Within ML-HSE06 with spin–orbit coupling, an AlAsP (P fraction 0.9375)/AlGaAs (Al fraction 0.875) heterostructure, pseudomorphic on GaAs(001) (remark: this method failed a lab check) is found to have a CBO (Al0.875Ga0.125As − AlAs0.0625P0.9375) of 0.49 eV.
an Al0.4375Ga0.5625As0.9375Sb0.0625/ZnMgSe (Zn fraction 0.8125) heterostructure, pseudomorphic on GaAs(001) was studied in ML-HSE06 with spin–orbit coupling (remark: this method failed a lab check), where its CBO (Zn0.8125Mg0.1875Se − Al0.4375Ga0.5625As0.9375Sb0.0625) equals -0.31 eV.
an AlAsP (P fraction 0.0625)/AlAs heterostructure, pseudomorphic on GaAs(001) was studied in ML-HSE06 with spin–orbit coupling (remark: this method failed a lab check), where its CBO (AlAs − AlAs0.9375P0.0625) equals 0.02 eV.
Zn0.6875Cd0.3125Se/AlAs0.75Sb0.25 on Ge(110) was studied in ML-HSE06 with spin–orbit coupling (remark: this method failed a lab check), where its CBO (AlAs0.75Sb0.25 − Zn0.6875Cd0.3125Se) equals 0.25 eV.
an InGaP (In fraction 0.4375)/In0.375Al0.25Ga0.375P0.75Sb0.25 heterostructure, pseudomorphic on GaAs(001) was studied in ML-HSE06 with spin–orbit coupling (remark: this method failed a lab check), where its CBO (In0.375Al0.25Ga0.375P0.75Sb0.25 − In0.4375Ga0.5625P) equals 0.11 eV.
Al0.9375Ga0.0625Sb/In0.3125Ga0.6875As0.25Sb0.75 on InAs(001) was studied in ML-HSE06 with spin–orbit coupling (remark: this method failed a lab check), where its CBO (In0.3125Ga0.6875As0.25Sb0.75 − Al0.9375Ga0.0625Sb) equals -0.76 eV.
Si0.59375Ge0.40625/Si0.6875Ge0.3125 on Si(001) was studied in ML-HSE06 with spin–orbit coupling (remark: this method failed a lab check), where its CBO (Si0.6875Ge0.3125 − Si0.59375Ge0.40625) equals -0.04 eV.
In0.1875Ga0.8125As0.0625Sb0.9375/GaAs0.25Sb0.75 on GaSb(001) was studied in ML-HSE06 with spin–orbit coupling (remark: this method failed a lab check), where its CBO (GaAs0.25Sb0.75 − In0.1875Ga0.8125As0.0625Sb0.9375) equals -0.13 eV.
Within ML-HSE06 with spin–orbit coupling, Zn0.4375Cd0.5625S/Cd0.6875Mg0.3125S0.875Se0.125 on Zn0.375Cd0.625Se(001) (remark: this method failed a lab check) is found to have a CBO (Cd0.6875Mg0.3125S0.875Se0.125 − Zn0.4375Cd0.5625S) of 0.05 eV.
MgS0.8125Te0.1875/Cd0.4375Mg0.5625S on InP(001) was studied in ML-HSE06 with spin–orbit coupling (remark: this method failed a lab check), where its CBO (Cd0.4375Mg0.5625S − MgS0.8125Te0.1875) equals -0.71 eV.
Within ML-HSE06 with spin–orbit coupling, an In0.125Al0.5Ga0.375As0.25Sb0.75/AlAs heterostructure, pseudomorphic on InAs0.5625P0.4375(001) (remark: this method failed a lab check) is found to have a CBO (AlAs − In0.125Al0.5Ga0.375As0.25Sb0.75) of -0.42 eV.
Within ML-HSE06 with spin–orbit coupling, an InAlAs (In fraction 0.625)/In0.625Ga0.375As0.8125Sb0.1875 heterostructure, pseudomorphic on In0.75Al0.25As(001) (remark: this method failed a lab check) is found to have a CBO (In0.625Ga0.375As0.8125Sb0.1875 − In0.625Al0.375As) of -0.38 eV.
Within ML-HSE06 with spin–orbit coupling, an AlGaAs (Al fraction 0.3125)/In0.0625Ga0.9375As0.8125P0.1875 heterostructure, pseudomorphic on InP(001) (remark: this method failed a lab check) is found to have a CBO (In0.0625Ga0.9375As0.8125P0.1875 − Al0.3125Ga0.6875As) of -0.23 eV.
an In0.125Al0.0625Ga0.8125As0.75Sb0.25/Al0.8125Ga0.1875As0.375Sb0.625 heterostructure, pseudomorphic on GaP(001) was studied in ML-HSE06 with spin–orbit coupling (remark: this method failed a lab check), where its CBO (Al0.8125Ga0.1875As0.375Sb0.625 − In0.125Al0.0625Ga0.8125As0.75Sb0.25) equals -0.27 eV.
Within ML-HSE06 with spin–orbit coupling, an InAs/Al0.5625Ga0.4375As0.125Sb0.875 heterostructure, pseudomorphic on In0.25Al0.75Sb(001) (remark: this method failed a lab check) is found to have a CBO (Al0.5625Ga0.4375As0.125Sb0.875 − InAs) of 1.20 eV.
a MgS/AlGaAs (Al fraction 0.75) heterostructure, pseudomorphic on GaAs(001) was studied in ML-HSE06 with spin–orbit coupling (remark: this method failed a lab check), where its CBO (Al0.75Ga0.25As − MgS) equals -0.12 eV.
Si0.09375Ge0.90625/Zn0.75Mg0.25Se0.1875Te0.8125 on Ge(001) was studied in ML-HSE06 with spin–orbit coupling (remark: this method failed a lab check), where its CBO (Zn0.75Mg0.25Se0.1875Te0.8125 − Si0.09375Ge0.90625) equals 0.40 eV.
an InGaAs (In fraction 0.3125)/AlAsSb (Sb fraction 0.125) heterostructure, pseudomorphic on ZnTe(001) was studied in ML-HSE06 with spin–orbit coupling (remark: this method failed a lab check), where its CBO (AlAs0.875Sb0.125 − In0.3125Ga0.6875As) equals 0.73 eV.
an In0.6875Al0.3125As0.6875P0.3125/HgZnSe (Hg fraction 0.375) heterostructure, pseudomorphic on InP(110) was studied in ML-HSE06 with spin–orbit coupling (remark: this method failed a lab check), where its CBO (Hg0.375Zn0.625Se − In0.6875Al0.3125As0.6875P0.3125) equals -0.56 eV.
an In0.125Ga0.875As0.8125Sb0.1875/GaAs heterostructure, pseudomorphic on InP(110) was studied in ML-HSE06 with spin–orbit coupling (remark: this method failed a lab check), where its CBO (GaAs − In0.125Ga0.875As0.8125Sb0.1875) equals -0.07 eV.
Within ML-HSE06 with spin–orbit coupling, In0.9375Ga0.0625P/In0.6875Al0.125Ga0.1875As0.75Sb0.25 on InAs(001) (remark: this method failed a lab check) is found to have a CBO (In0.6875Al0.125Ga0.1875As0.75Sb0.25 − In0.9375Ga0.0625P) of -0.19 eV.
Within ML-HSE06 with spin–orbit coupling, an In0.625Al0.375As0.25P0.75/AlGaAs (Al fraction 0.8125) heterostructure, pseudomorphic on GaAs(001) (remark: this method failed a lab check) is found to have a CBO (Al0.8125Ga0.1875As − In0.625Al0.375As0.25P0.75) of -0.02 eV.
Within ML-HSE06 with spin–orbit coupling, GaAs0.625P0.375/In0.0625Al0.625Ga0.3125As0.875Sb0.125 on GaAs(001) (remark: this method failed a lab check) is found to have a CBO (In0.0625Al0.625Ga0.3125As0.875Sb0.125 − GaAs0.625P0.375) of 0.03 eV.
GaSb/Al0.3125Ga0.6875As0.8125Sb0.1875 on Al0.8125Ga0.1875Sb(001) was studied in ML-HSE06 with spin–orbit coupling (remark: this method failed a lab check), where its CBO (Al0.3125Ga0.6875As0.8125Sb0.1875 − GaSb) equals -0.38 eV.
Within ML-HSE06 with spin–orbit coupling, AlAs0.8125Sb0.1875/In0.25Al0.6875Ga0.0625As on GaAs0.375Sb0.625(110) (remark: this method failed a lab check) is found to have a CBO (In0.25Al0.6875Ga0.0625As − AlAs0.8125Sb0.1875) of -0.19 eV.
an In0.5Al0.0625Ga0.4375As/In0.4375Al0.125Ga0.4375P heterostructure, pseudomorphic on GaAs(001) was studied in ML-HSE06 with spin–orbit coupling (remark: this method failed a lab check), where its CBO (In0.4375Al0.125Ga0.4375P − In0.5Al0.0625Ga0.4375As) equals 0.59 eV.
an Al0.25Ga0.75P0.1875Sb0.8125/CdMgTe (Cd fraction 0.625) heterostructure, pseudomorphic on In0.8125Al0.1875As(001) was studied in ML-HSE06 with spin–orbit coupling (remark: this method failed a lab check), where its CBO (Cd0.625Mg0.375Te − Al0.25Ga0.75P0.1875Sb0.8125) equals 0.14 eV.
Within ML-HSE06 with spin–orbit coupling, a HgCdS (Hg fraction 0.0625)/AlGaSb (Al fraction 0.4375) heterostructure, pseudomorphic on ZnTe(110) (remark: this method failed a lab check) is found to have a CBO (Al0.4375Ga0.5625Sb − Hg0.0625Cd0.9375S) of 1.13 eV.
an Al0.1875Ga0.8125As0.375P0.625/InGaP (In fraction 0.25) heterostructure, pseudomorphic on GaAs(001) was studied in ML-HSE06 with spin–orbit coupling (remark: this method failed a lab check), where its CBO (In0.25Ga0.75P − Al0.1875Ga0.8125As0.375P0.625) equals 0.07 eV.
Within ML-HSE06 with spin–orbit coupling, an In0.1875Ga0.8125As0.25Sb0.75/InAlSb (In fraction 0.125) heterostructure, pseudomorphic on GaSb(001) (remark: this method failed a lab check) is found to have a CBO (In0.125Al0.875Sb − In0.1875Ga0.8125As0.25Sb0.75) of 0.78 eV.
an In0.0625Ga0.9375As0.8125P0.1875/InAlAs (In fraction 0.0625) heterostructure, pseudomorphic on InP(001) was studied in ML-HSE06 with spin–orbit coupling (remark: this method failed a lab check), where its CBO (In0.0625Al0.9375As − In0.0625Ga0.9375As0.8125P0.1875) equals 0.40 eV.
Within ML-HSE06 with spin–orbit coupling, In0.4375Ga0.5625P/In0.0625Al0.9375Sb on InP(001) (remark: this method failed a lab check) is found to have a CBO (In0.0625Al0.9375Sb − In0.4375Ga0.5625P) of 0.40 eV.